Estimates from a network trained on simulations for real and hypothetical materials

ML-DFT (r2SCAN) predicts that orthorhombic Sr2Mg3ZnIn2Bi2 (Pmmn) has a bulk modulus of 37.9 GPa.
ML-r2SCAN+rVV10 predicts that Si-Al-B-O-N glass (cation ratio Si:Al:B = 71:23:6, N/(N+O) = 0.25) (remark: a learned potential made the glass) has a density of 2.58 g/cm³.
ML-DFT (r2SCAN) gives monoclinic Hf5N2 (C2/c) a resistivity at 300 K of 93 μΩ cm.
ML-r2SCAN+rVV10, with PBEsol+U's ε∞ gives rhombohedral MnSb2O4 (R-3m) a static dielectric constant of 10.8.
ML-DFT (r2SCAN) predicts that cubic CuGa2S4 (Fd-3m) has a resistivity at 300 K of 57 μΩ cm.
ML-r2SCAN+U gives orthorhombic Cd2(O2)F5 (Imma) a hole mass of 8.1 m_e.
ML-RPBE gives a tetragonal CuBS2(1 1 0) slab (I-42d) an adsorption energy of N by RPBE of 1.77 eV.
ML-r2SCAN+rVV10 gives trigonal ytterbium diiodide (P-3m1) an estimated band gap of 0.80 eV.
ML-DFT (r2SCAN) predicts that a dilute Cu impurity in face-centered cubic metallic rhodium has a heat of solution from its element of 0.30 eV.
ML-DFT (r2SCAN) gives cubic LiCoH3 (Pm-3m) a shear modulus of 70 GPa.
ML-DFT (r2SCAN) gives the a-ZrO2/crystalline NbOs interface, with 2 interfacial O atoms per nm² (remark: a learned potential made the glass; this method failed a lab check) an effective work function of 4.13 eV.
ML-r2SCAN with HSE06's shift predicts that amorphous In44Zn34W11Sn11 oxide (remark: a learned potential made the glass; this method failed a lab check) has an estimated Tauc gap of 2.81 eV.
ML-DFT (r2SCAN) gives a cubic LiPtH3(1 0 0) slab (Pm-3m) a work function of 3.91 eV.
ML-DFT (r2SCAN) predicts that a cubic Tm2OsNi(1 1 0) slab (Fm-3m) has a surface energy of 1.67 J/m2.
ML-r2SCAN+rVV10 gives Ga0.46Ti0.23In0.22Ge0.09Ox glass (remark: a learned potential made the glass) a formation energy of -2.25 eV/atom.
ML-DFT (r2SCAN) gives Hf4NH5 (R3m) a bulk modulus of 173 GPa.